Machine-learning estimates, not calculations

According to ML-predicted r2SCAN meta-GGA, Ni hopping between interstitial positions in wurtzite gallium mononitride (+1 charge state) has a migration barrier of 0.79 eV.
According to surrogate r2SCAN meta-GGA, Ti-vacancy-assisted migration of Ti-site Zr in rock-salt titanium(IV) carbide has a migration barrier of 5.28 eV.
At the estimated r2SCAN meta-GGA level, Sr hopping between interstitial positions in diamond-cubic carbon (+2 charge state) shows a migration barrier of 2.76 eV.
At the surrogate r2SCAN meta-GGA level, Te migration by the interstitial mechanism in Sc2O3 (Ia-3) (bixbyite, charge +2) shows a migration barrier of 1.59 eV.
According to ML-r2SCAN meta-GGA, Al migration by the interstitial mechanism in GeO2 (P3121) (α-quartz, charge -1) has a migration barrier of 1.84 eV.
According to ML-HSE06 hybrid DFT, H migration by the interstitial mechanism in In2O3 (Ia-3) (bixbyite, charge +1) has a migration barrier of 0.98 eV.
At the surrogate r2SCAN meta-GGA level, H migration by the interstitial mechanism in SiO2 (P3221) (α-quartz, charge +1) shows a migration barrier of 0.49 eV.
According to surrogate r2SCAN meta-GGA, Pd migration by the interstitial mechanism in YF3 (Pnma) (orthorhombic, charge +3) has a migration barrier of 2.02 eV.
According to estimated r2SCAN meta-GGA, Ta-vacancy-assisted migration of Ta-site Sr in bcc elemental tantalum has a migration barrier of 1.24 eV.
At the ML-r2SCAN meta-GGA level, B hopping between interstitial positions in garnet Y₃Al₅O₁₂ (-1 charge state) shows a migration barrier of 1.33 eV.
At the ML-predicted r2SCAN meta-GGA level, Mg-vacancy-assisted migration of Mg-site Re in rock-salt magnesium monoxide (+1 charge state) shows a migration barrier of 3.43 eV.
According to surrogate r2SCAN meta-GGA, Si-vacancy-assisted migration of Si-site As in 3C-carborundum (-2 charge state) has a migration barrier of 3.36 eV.
At the estimated r2SCAN meta-GGA level, Ca hopping between interstitial positions in ordered crystalline indium gallium zinc oxide (+2 charge state) shows a migration barrier of 1.08 eV.
At the surrogate r2SCAN meta-GGA level, N-vacancy-assisted migration of N-site C in β-trisilicon tetranitride (+2 charge state) shows a migration barrier of 4 eV.
According to ML-predicted r2SCAN meta-GGA, Si-vacancy-assisted migration of Si-site Sb in orthorhombic nickel monosilicide has a migration barrier of 1.77 eV.
At the ML-HSE06 hybrid DFT level, Nb hopping between interstitial positions in orthorhombic disilicon dinitride oxide (+2 charge state) shows a migration barrier of 0.91 eV.